Approximate values from a learned model.

compound & space group & method & rigidity modulus [GPa] \\
\hline
NbTi$_{7}$Hf$_{2}$C$_{2}$N$_{7}$ & C2/m & ML-DFT (r2SCAN) & 180 \\